## 1L-MoSe2 in contact with Pd(110)
ML-r2SCAN+rVV10 results
ideal work of separation (unrelaxed): 1.47 J/m²